Formula & Symmetry & Theory & Reflectance (633 nm) [%] \\
\hline
Y$_3$RhSn$_5$ & P$\bar{6}$2m & ML-r2SCAN & 54.3 \\
Y2Ni4GeAs3 & P-4m2 & ML-r2SCAN & 48.0 \\
YPd$_4$GaCu$_2$ & R$\bar{3}$m & ML-r2SCAN & 57.0 \\
LaRhFe$_2$ & Pm & ML-r2SCAN & 56.1 \\
Y6Zr2CuSb8Te2 & Pmn21 & ML-r2SCAN & 43.1 \\
Ho$_4$PdIn$_{12}$ & Fmmm & ML-r2SCAN & 65.9 \\
Ca$_2$Co$_3$Zn & Pmm2 & ML-r2SCAN & 52.8 \\
SmRu$_2$Si$_2$ & I4/mmm & ML-r2SCAN & 45.7 \\
Rh2Al3Y2 & Pmm2 & ML-r2SCAN & 54.5 \\
Y$_{15}$Mn$_2$Al$_7$Ru$_9$Pt & P2$_1$/m & ML-r2SCAN & 52.6 \\
Tm$_4$Al$_{24}$GaOs$_6$Pd & P4/nmm & ML-r2SCAN & 48.3 \\
Ca$_3$AuCu$_3$Zn$_2$ & P$\bar{6}$2m & ML-r2SCAN & 72.1 \\
Ga2Pt9In & P4/mmm & ML-r2SCAN & 62.4 \\
Lu2Co6C & Fm-3m & ML-r2SCAN & 54.6 \\
Ca4MgGa6Pd4Pt2 & C2/m & ML-r2SCAN & 69.4 \\
SrPd$_2$In$_2$ & I4/mmm & ML-r2SCAN & 75.8 \\
IrMn & Pm$\bar{3}$m & ML-r2SCAN & 60.4 \\
Ca$_2$Pt$_4$Ge$_3$As & P$\bar{4}$m2 & ML-r2SCAN & 63.4 \\
Hf$_2$IrZn & P4/mmm & ML-r2SCAN & 57.4 \\
Mn$_3$Si$_6$PdPt$_2$Cl$_6$ & Pmmm & ML-r2SCAN & 33.0 \\
Ca2BaZn6 & P6/mmm & ML-r2SCAN & 75.7 \\
ScRuPtSi & F$\bar{4}$3m & ML-r2SCAN & 45.3 \\
Gd$_3$Ga$_4$Ni$_7$ & C2/m & ML-r2SCAN & 58.4 \\
ScMn$_2$CAs & I4/mmm & ML-r2SCAN & 48.9 \\